| formula | symmetry | case | theory | remark | charge-state transition level (+/0) referenced to the VBM [eV] |
|---|---|---|---|---|---|
| Sr2CuGaO3S | P4/nmm | N on O's site | ML-r2SCAN with HSE06 band edges | further charges may be stable | 0.04 |